# Approximate values from a learned model for real and hypothetical materials (not simulated directly)

Fm-3m KI(100) on Pm-3m CsBr(100); ML-r2SCAN+rVV10 with HSE06 band edges; band offset VBM(KI) − VBM(CsBr) 0.74 eV
cubic CoCr2O4(100)/zircon-type TaBO4(110); ML-r2SCAN+rVV10 with HSE06 band edges; band offset VBM(CoCr2O4) − VBM(TaBO4) 1.60 eV
cubic NaCl(110)/trigonal HfS2(0001); ML-r2SCAN+rVV10 with HSE06 band edges; band offset VBM(NaCl) − VBM(HfS2) -0.78 eV
F-43m AlAs(110) on P41212 TeO2(101); ML-r2SCAN+rVV10 with HSE06 band edges; band offset VBM(AlAs) − VBM(TeO2) 2.04 eV
cubic YN(100)/cubic Rb2O(100); ML-r2SCAN+rVV10 with HSE06 band edges; band offset VBM(YN) − VBM(Rb2O) -0.41 eV
tetragonal SnO(001)/trigonal Sm2O2Se(01-11); ML-r2SCAN+rVV10 with HSE06 band edges (remark: 4f levels left out); band offset VBM(SnO) − VBM(Sm2O2Se) 0.81 eV
rhombohedral MoS2(0001)/B1 KF(100); ML-r2SCAN+rVV10 with HSE06 band edges; band offset VBM(MoS2) − VBM(KF) 2.29 eV
tetragonal XeF2(101)/monoclinic InGa3N4(010) [wurtzite (11-20)]; ML-r2SCAN+rVV10 with HSE06 band edges; band offset VBM(XeF2) − VBM(InGa3N4) -1.39 eV
hexagonal GaN(10-10)/cubic CaTe(100); ML-r2SCAN+rVV10 with HSE06 band edges; band offset VBM(GaN) − VBM(CaTe) -1.41 eV
cubic Cu3NbS4(110)/cubic GaAs(100), lattice match 2; ML-r2SCAN+rVV10 with HSE06 band edges; band offset VBM(Cu3NbS4) − VBM(GaAs) -1.25 eV
orthorhombic KCuO2(010)/tetragonal AlInP2(100) [zincblende (110)]; ML-r2SCAN+rVV10 with HSE06 band edges; band offset VBM(KCuO2) − VBM(AlInP2) 0.35 eV
tetragonal Ba4As2O(001)/rhombohedral NaYS2(0001), lattice match 2; ML-r2SCAN+rVV10 with HSE06 band edges; band offset VBM(Ba4As2O) − VBM(NaYS2) 2.19 eV
Ibam SiS2(010) on P21/m HfS3(001); ML-r2SCAN+rVV10 with HSE06 band edges; band offset VBM(SiS2) − VBM(HfS3) -0.26 eV
cubic Lu2Ti2O7(110)/cubic GaP(110); ML-r2SCAN+rVV10 with HSE06 band edges; band offset VBM(Lu2Ti2O7) − VBM(GaP) -2.85 eV
cubic perovskite RbCaF3(100)/γ-KNO3(11-20); ML-r2SCAN+rVV10 with HSE06 band edges; band offset VBM(RbCaF3) − VBM(KNO3) -1.37 eV
P42/m La2Pd2O5(110) on Cmcm Ta3N5(110); ML-r2SCAN+rVV10 with HSE06 band edges; band offset VBM(La2Pd2O5) − VBM(Ta3N5) -0.49 eV
hexagonal CuScO2(11-22)/rhombohedral GeSb2Te4(0001); ML-r2SCAN+rVV10 with HSE06 band edges; band offset VBM(CuScO2) − VBM(GeSb2Te4) -0.64 eV
tetragonal Pb2ZrTiO6(110) [perovskite (100)]/hexagonal MoSe2(0001), lattice match 2; ML-r2SCAN+rVV10 with HSE06 band edges; band offset VBM(Pb2ZrTiO6) − VBM(MoSe2) -0.35 eV
trigonal La2O2S(0001)/tetragonal BaTe3(100); ML-r2SCAN+rVV10 with HSE06 band edges; band offset VBM(La2O2S) − VBM(BaTe3) -0.59 eV
chalcopyrite CuBS2(101)/orthorhombic perovskite YScO3(100); ML-r2SCAN+rVV10 with HSE06 band edges; band offset VBM(CuBS2) − VBM(YScO3) 2.44 eV
cubic BaSnO3(100)/trigonal HfSe2(0001); ML-r2SCAN+rVV10 with HSE06 band edges; band offset VBM(BaSnO3) − VBM(HfSe2) -0.58 eV
orthorhombic BaNb2O6(010)/tetragonal AgLaOS(102); ML-r2SCAN+rVV10 with HSE06 band edges; band offset VBM(BaNb2O6) − VBM(AgLaOS) -2.51 eV
cubic ZnTe(100)/tetragonal BaMoO4(001); ML-r2SCAN+rVV10 with HSE06 band edges; band offset VBM(ZnTe) − VBM(BaMoO4) 4.13 eV
tetragonal InGaSb2(100) [zincblende (110)]/trigonal SrZn2As2(10-11); ML-r2SCAN+rVV10 with HSE06 band edges; band offset VBM(InGaSb2) − VBM(SrZn2As2) -0.02 eV
R-3m RbDyO2(10-14) on Fd-3m C(110); ML-r2SCAN+rVV10 with HSE06 band edges (remark: 4f levels left out); band offset VBM(RbDyO2) − VBM(C) -0.76 eV
trigonal La2O3(0001)/orthorhombic Y3TaO7(100); ML-r2SCAN+rVV10 with HSE06 band edges; band offset VBM(La2O3) − VBM(Y3TaO7) -0.01 eV
tetragonal FeGa3(111)/orthorhombic GeS(100); ML-r2SCAN+rVV10 with HSE06 band edges; band offset VBM(FeGa3) − VBM(GeS) 0.29 eV
orthorhombic BaPdS2(010)/orthorhombic BiVO4(010); ML-r2SCAN+rVV10 with HSE06 band edges; band offset VBM(BaPdS2) − VBM(BiVO4) 2.48 eV
cubic LiBr(100)/pyrochlore-type La2Zr2O7(110); ML-r2SCAN+rVV10 with HSE06 band edges; band offset VBM(LiBr) − VBM(La2Zr2O7) 0.41 eV
B1 LiF(100)/cubic InP(100), lattice match 2; ML-r2SCAN+rVV10 with HSE06 band edges; band offset VBM(LiF) − VBM(InP) -5.31 eV
Fm-3m Tl2PtCl6(111) on R-3c GaF3(11-20); ML-r2SCAN+rVV10 with HSE06 band edges; band offset VBM(Tl2PtCl6) − VBM(GaF3) 5.13 eV
cubic CuBr(110)/tetragonal PbTiO3(100); ML-r2SCAN+rVV10 with HSE06 band edges; band offset VBM(CuBr) − VBM(PbTiO3) 1.06 eV